Machine-learning estimates for materials that may not exist (not first-principles results)

ML-r2SCAN+rVV10 gives Rb2SrCdS3 (P-31m) (at 300 K) an isotopically pure κ$_{ph}$ of 1.68 W m-1 K-1.
ML-r2SCAN predicts that the (101) surface of Ga2CS (I-42d) has an ionization potential of 5.38 eV.
ML-r2SCAN+rVV10 predicts that the (20$\bar{1}$) face of Na$_3$InPt$_2$ (P2$_1$/c, #14) has a work function Φ of 2.84 eV.
ML-r2SCAN gives the (0001) face of Li$_2$TiAg$_4$ (R$\bar{3}$m, #166) a work function Φ of 3.09 eV.
ML-r2SCAN, quasi-harmonic to first order gives Y$_6$Te$_{13}$Pt$_6$ (Cm, #8) a direction-averaged linear expansion coefficient α$_L$(300 K) computed with the r2SCAN functional of 10.7 ppm/°C.
ML-r2SCAN predicts that one silicon and one aluminum atom with their lattice sites swapped in Al$_7$Si$_2$P$_7$ (R3m, #160) (charge: 0) has a formation energy of a pair of neighbouring anti-site defects of 0.37 eV.
ML-r2SCAN+rVV10 with HSE06 band edges gives a CaMg$_2$As$_2$(0001)/monoclinic Ga$_2$O$_3$(100) heterostructure a VBM of CaMg$_2$As$_2$ relative to Ga$_2$O$_3$ of 3.75 eV.
ML-r2SCAN+rVV10 predicts that CaCdAs$_2$ (P2$_1$/m, #11) has a shear elastic modulus of 31.2 GPa.
ML-HSE06 predicts that K$_2$P$_2$S$_6$ (Immm, #71) has an estimated band gap of 2.68 eV.
ML-r2SCAN predicts that Hf$_3$Fe$_6$Pd$_{19}$Pb$_6$ (I4$_1$md, #109) has an E$_{form}$ of -0.33 eV/atom.
ML-r2SCAN+rVV10 predicts that the (11$\bar{1}$) face of RbYTe$_2$ (Cc, #9) (from the bulk band edges) has an ionization potential of 4.33 eV.
ML-r2SCAN gives HfY on top of a-HfO$_2$ (remark: a learned potential made the glass) an unrelaxed interfacial separation energy per unit area of 3.65 J/m².